# Estimates from a network trained on simulations (not first-principles results)

ML-HSE06 gives amorphous Ta39Si31Al30 oxide (remark: a learned potential made the glass) an estimated band gap Eg including band-tail states of 4.89 eV.

ML-HSE06 gives amorphous La45Ga27Al20Mg8 oxide (remark: a learned potential made the glass) an estimated band gap Eg including band-tail states of 4.88 eV.

ML-r2SCAN+D3 predicts that amorphous Ge0.33Te0.47S0.2 (remark: a learned potential made the glass) has an estimated energy gap excluding band tails of 1.10 eV.

ML-HSE06 predicts that amorphous Sb19Si13Ge15Te19Se34 (remark: a learned potential made the glass) has an estimated energy gap excluding band tails of 1.71 eV.